{"formula": "HfAu2", "sg": "I4/mmm, No. 139", "case": "Au–Hf exchange defect, charge: 0", "xc": "ML-r2SCAN meta-GGA", "energy to exchange two nearby atoms [eV]": 2.4}